Estimates, from a fitted model

For each compound: ML-estimated bandgap [eV]; ML-estimated bulk modulus [GPa]; ML-estimated Debye temperature θ_D [K]; ML-estimated elastic modulus [GPa]; ML-estimated average atomic volume [Å³]
P21 Br2O6Zn | 4.9 20 245 36 14.94
K0.8Li0.2Fe2BiO5 | 1.9 90 346 100 13.57
FeN4O12Rb | 2.8 24 274 31 13.69
Ge0.2Te0.1Pb0.8Se0.9 | 0.39 42 170 50 28.5
As2CuO7Pd | 2.6 44 301 64 13.12
CsAs0.02P0.98Se4 | 2.1 12 131 16 32.8
Cu3P0.52Cl0.48S4 | 1.8 74 307 69 18.23
FNiO | 1.7 100 433 120 10.11
In2Se0.76Te2.24 | 1.1 25 161 32 34.3
O28Rb2Sr7Ta8 | 4.0 110 391 170 14.34
GeMgS3 | 3.0 48 332 69 20.7
Cu4F8Mn2O4Pd | 1.8 73 321 78 12.07
AgTa0.85Nb0.15F6 | 4.8 28 128 13 14.93
Ba2GaScSe5 | 2.0 43 227 59 27.9
Al2As2CaO7 | 4.8 62 396 76 14.46
Sr4InAgSe6 | 2.2 46 217 60 27.4
CdYClO2 | 4.1 80 310 90 16.91
BaSr(SO4)2 | 8.2 59 343 63 13.59
RbTb2Cu0.92K0.08Se4 | 1.6 47 216 63 26.5
As3Fe3Rb2S13Sm2 | 1.2 31 226 40 24.2
BaClO5PdRb | 2.4 35 220 38 17.88
NbCu2.25Ag0.75Se4 | 2.1 33 214 49 23.6
Cs6Ho21ClO34 | 5.3 100 329 130 16.44
Ho3O14S2V3 | 2.2 90 396 110 13.22